Surrogate-model predictions

## diamond (carbon), In_{C}-Ge_{C} associate
estimated DFT-HSE06 results
binding energy (positive if they attract) (Ge_C(0) + In_C(0) → Ge_C–In_C(0)): -1.05 eV

## 2H-molybdenum disulfide, Nb_{Mo}-Ga_{Mo} associate
estimated DFT-HSE06 results
binding energy (positive if they attract) (between neutral defects): 0.16 eV

## m-hafnium oxide, Te_{O}-Ta_{Hf} associate
ML-estimated DFT-HSE06 results
binding energy (positive if they attract) (Ta_Hf(+1) + Te_O(+4) → Ta_Hf–Te_O(+5)): -0.59 eV

## rutile (titanium dioxide), V_{Ti}-C_{O} associate
ML-predicted DFT-HSE06 results
binding energy (positive if they attract) (C_O(+6) + v_Ti(-4) → C_O–v_Ti(+2)): 3.34 eV

## cubic boron arsenide, Fᵢ-Ca_{B} associate
estimated DFT-HSE06 results
binding energy (positive if they attract) (Fermi level at the conduction band's bottom): 0.19 eV

## diamond cubic Si (space group Fd-3m), B on Si's site next to S on Si's site
ML-DFT-HSE06 results
binding energy (positive if they attract) (B_Si(-1) + S_Si(+1) → B_Si–S_Si(0)): 0.5 eV

## rock salt magnesium oxide, Ge_{Mg}-As_{Mg} associate
ML-estimated DFT-HSE06 results
binding energy (positive if they attract) (As_Mg(+1) + Ge_Mg(+2) → As_Mg–Ge_Mg(+3)): -0.27 eV

## wurtzite GaN (space group P63mc), In on Ga's site next to La on Ga's site
surrogate DFT-HSE06 results
binding energy (positive if they attract) (In_Ga(0) + La_Ga(0) → In_Ga–La_Ga(0)): -0.04 eV